Provenance: each value below was estimated by a machine-learned model emulating the named method, and none was calculated or measured. Some random noise has been added.

Note on the first-neighbour pair formed by one Cr atom in an interstitial position and a vacancy on the Te sublattice in zinc-blende ZnTe (remark: all defects neutral): defect-pair binding energy with ML-predicted HSE06 is about 1.58 eV.
Method: ML-predicted HSE06; property: neutral-pair binding energy (positive when the pair is more stable than its separate neutral parts); structure: an interstitial Co atom as a nearest neighbour of the Bi_O substitutional defect in rhombohedral LaAlO3; value: 3.0 eV.
The ML-predicted HSE06 value of the neutral binding energy (referenced to the two isolated neutral defects, positive if pairing is favoured) for a defect pair in rutile GeO2 with Sn on the Ge sublattice next to the N_i defect is about 0.4 eV.
Evaluating the defect binding energy (pair and separate parts all uncharged, positive means bound) for the nearest-neighbour configuration of Sb at a site normally held by S and one N atom in place of a host S atom in monolayer MoS2 with ML-predicted HSE06 gives about 0.9 eV.
Using ML-predicted HSE06, we find that the pair binding energy for Cu at a site normally held by C and the Ga_C substitutional defect in adjacent positions in the diamond lattice (remark: all defects neutral) is 1.5 eV.
ML-predicted HSE06 predicts the pair binding energy (neutral charge states, negative if unbound) for a defect pair in GaAs (F-43m) with one Nb atom in place of a host Ga atom next to a single Ta atom replacing Ga to be 0.7 eV.
The ML-predicted HSE06 prediction for the pairwise binding energy of a defect pair in ZnS with the Ru_i defect next to substitutional N on the S site (remark: all defects neutral) is about 3.7 eV.
In the ML-predicted HSE06 description of the P-on-Ga substitution and an interstitial Mo atom side by side in InGaAs2 (P-4m2), the neutral-pair binding energy (positive when the pair is more stable than its separate neutral parts) is 1.8 eV.
The ML-predicted HSE06 value of the pairing energy (isolated neutral defects minus neutral pair, positive if bound) for the V_O defect in θ-Al2O3 after capturing an interstitial Sc atom is 2.5 eV.
The ML-predicted HSE06 prediction for the neutral binding energy (referenced to the two isolated neutral defects, positive if pairing is favoured) of Ta on the Be sublattice next to a single H interstitial in wurtzite BeO is 1.2 eV.
Evaluating the binding energy (cost of moving the two defects far apart, all species neutral) for GeO2 (P42/mnm) containing one Fe atom in an interstitial position and substitutional Ru on the Ge site as nearest neighbours with ML-predicted HSE06 gives about 3.5 eV.
The short answer is that the ML-predicted HSE06 neutral-pair binding energy for substitutional S on the Te site directly beside one O atom in place of a host Te atom in ZnTe is 0.4 eV.
Within the ML-predicted HSE06 approximation, the defect binding energy (pair and separate parts all uncharged, positive means bound) for the nearest-neighbour pair of the Cu interstitial and Hf at an interstitial site in La2O3 takes the value 0.6 eV.
If ML-predicted HSE06 is used for diamond with one Na atom in an interstitial position sitting right next to the Cl interstitial, the resulting complex binding energy (sum of the two neutral formation energies minus that of the neutral pair) is 4.65 eV.
For a pair of adjacent defects in SnO (P4/nmm) comprising substitutional Cr on the Sn site and a vacancy left by a missing O atom, the ML-predicted HSE06 neutral-state binding energy is 0.29 eV.
Going by ML-predicted HSE06, the neutral binding energy (referenced to the two isolated neutral defects, positive if pairing is favoured) for one O atom in an interstitial position next to the C-on-S substitution in ZnS (F-43m) should be 3.2 eV.
Note on the 1NN complex of a single La atom replacing Si with a single C atom replacing Hf in HfSiO4 (I41/amd): pair dissociation energy (energy needed to split the neutral pair into isolated neutral defects) with ML-predicted HSE06 is 1.33 eV.
